Surrogate-model predictions

ML-predicted r²SCAN+rVV10 predicts that the NbN (001)–RuAl (110) interface (remark: this method has passed no lab check, and failed one on pairs that react) has a work of separation W_sep of 3.08 J/m².
ML-predicted r²SCAN+rVV10 predicts that a Cu (110)/MnAs (101̄0) stack has a work of separation W_sep of 2.07 J/m².
ML-predicted r²SCAN+rVV10 predicts that a Pt₂Ge (101̄0)/ZnSnP₂ (110) stack (remark: this method failed a lab check: work of separation) has a work of separation W_sep of 2.01 J/m².
ML-predicted r²SCAN+rVV10 predicts that a Tm₂O₂S (0001)/InGaO₃ (101̄2) stack has a work of separation W_sep of 1.33 J/m².